Surrogate-model predictions

compound & method & ideal work of separation [J/m^2] \\
\hline
CaAgAs (10$\bar{1}$0) [P$\bar{6}$2m] on top of ZrO$_2$ (100) [P4$_2$/nmc] & ML-r2SCAN+rVV10 & 1.26 \\
Pd$_3$Sn (110) [Pm$\bar{3}$m] on top of WC (10$\bar{1}$0) [P$\bar{6}$m2] & ML-r2SCAN+rVV10 & 3.62 \\
NbN (10$\bar{1}$1) [P$\bar{6}$m2] on top of PtGe$_2$ (010) [Pnnm] & ML-r2SCAN+rVV10 & 2.9 \\
Fm-3m YH2(110) on Cmcm TiSi2(021) & ML-r2SCAN+rVV10 & 2 \\